Rough figures, taken from calculations and perturbed at random.

The highest saddle-point energy for solute jumps obtained with approximate r2SCAN meta-GGA for vacancy-assisted diffusion of substitutional P on Te sites in zinc-blende ZnTe (F-43m, No. 216, q=+1) is 3.2 eV.
Using approximate r2SCAN meta-GGA, we find that the highest saddle-point energy for solute jumps for vanadium migration by the vacancy mechanism in Ru (P63/mmc, hcp, on Ru's site, paired with a vacancy of Ru) is about 0.8 eV.
As for Ga migration by the vacancy mechanism in Y2O3 (Ia-3, bixbyite, on Y's site, paired with a vacancy of Y, charge -3), the highest saddle-point energy for solute jumps with approximate HSE06 hybrid DFT comes out at about 1.7 eV.
The short answer is that the approximate r2SCAN meta-GGA highest saddle-point energy for solute jumps for vacancy-assisted diffusion of substitutional S on N sites in wurtzite AlN (P63mc, No. 186, q=+2) (remark: The guest and the vacancy have formal charges of one sign, so they may repel, and be kept together only by the definition) is about 4.11 eV.
With approximate r2SCAN meta-GGA, the highest saddle-point energy for solute jumps for vacancy-assisted diffusion of substitutional Se on Ge sites in diamond-cubic Ge (Fd-3m, No. 227, q=-2) is about 0.54 eV.
For vacancy-assisted diffusion of substitutional vanadium on Cu sites in fcc Cu (Fm-3m, No. 225), we find the approximate r2SCAN meta-GGA highest saddle-point energy for solute jumps to be 0.3 eV.
The approximate r2SCAN meta-GGA result for the highest saddle-point energy for solute jumps of vacancy-assisted diffusion of substitutional In on Ge sites in rutile GeO2 (P42/mnm, No. 136, q=-5) (remark: The guest and the vacancy have formal charges of one sign, so they may repel, and be kept together only by the definition) is 1.52 eV.
Estimated highest saddle-point energy for solute jumps for vacancy-assisted diffusion of substitutional Ni on Pt sites in fcc Pt (Fm-3m, No. 225) (approximate r2SCAN meta-GGA): 0.9 eV.
If you need the highest saddle-point energy for solute jumps for vacancy-assisted diffusion of substitutional O on C sites in diamond-cubic C (Fd-3m, No. 227, q=-1, unpaired electrons: 3) (remark: The lowest form's or the saddle's largest moves, in the smaller cell and then in HSE06, add up to over 0.8 Å, so HSE06's value is less sure; If the spin changes on the way, to 1 unpaired electrons, the barrier in r2SCAN could be as low as 4.81 eV; If the spin changes on the way, to 1 unpaired electrons, the barrier in HSE06 could be as low as 5.16 eV), approximate r2SCAN meta-GGA gives 5.4 eV.
The predicted highest saddle-point energy for solute jumps for vacancy-assisted diffusion of substitutional N on O sites in polar orthorhombic HfO2 (Pca21, No. 29, q=-1) (remark: The program warned of excitonic_instability at the lowest form or on the highest hop, so an electronic state may not be the lowest; At the highest saddle the closed shell isn't the lowest electronic state; If the spin changes on the way, to 2 unpaired electrons, the barrier in HSE06 could be as low as 3.03 eV), using approximate r2SCAN meta-GGA, is 2.87 eV.
